Surrogate-model predictions

Calculations on a nearest-neighbor pair of an extra, interstitial copper atom and interstitial copper in silicon with ML-predicted HSE06 yield a neutral complex dissociation energy of 0.63 eV.